Estimated by a model fitted to DFT

When hexagonal MoTe₂(0001) covered by orthorhombic PdSi(111) is calculated with ML-predicted r2SCAN+rVV10 (remark: this method failed a lab check: work of separation), the work of separation is 0.86 J/m².
We ran ML-predicted r2SCAN+rVV10 on zinc-blende BeTe(110) covered by tetragonal CuInSe₂(103) and found that its work of separation is 0.45 J/m².
When cubic Ir(111) covered by hexagonal TaSi₂(101̄1) is calculated with ML-predicted r2SCAN+rVV10, the work of separation is 4.82 J/m².
When cubic Ag₂O(100) covered by fcc Pd(111) is calculated with ML-predicted r2SCAN+rVV10 (remark: this method failed a lab check: work of separation), the work of separation is 2.45 J/m².
When β-BeO₂H₂(101) covered by trigonal Nd₂O₂Se(0001) is calculated with ML-predicted r2SCAN+rVV10, the work of separation is 0.86 J/m².
We ran ML-predicted r2SCAN+rVV10 on cubic ZrRu(110) covered by hexagonal Zr₅Si₃(101̄0) and found that its work of separation is 4.35 J/m².
We ran ML-predicted r2SCAN+rVV10 on cubic HfB₁₂(100) covered by hexagonal Ru(101̄0) and found that its work of separation is 5.05 J/m².
We ran ML-predicted r2SCAN+rVV10 on antifluorite K₂S(110) covered by fluorite-type NiSi₂(110) (remark: this method failed a lab check: work of separation) and found that its work of separation is 0.75 J/m².
When orthorhombic PdSi(111) covered by hexagonal Mg(0001) is calculated with ML-predicted r2SCAN+rVV10, the work of separation is 2.08 J/m².
When monoclinic HfO₂(111̄) covered by orthorhombic Ag₂GeS₃(100) is calculated with ML-predicted r2SCAN+rVV10, the work of separation is 0.42 J/m².
We ran ML-predicted r2SCAN+rVV10 on tetragonal Ti₅Si₄(001) covered by tetragonal BaNb₇O₉(001) and found that its work of separation is 1.92 J/m².
We ran ML-predicted r2SCAN+rVV10 on β-Mo₂N(001) covered by ε-Cu₁₅Si₄(100) and found that its work of separation is 3.07 J/m².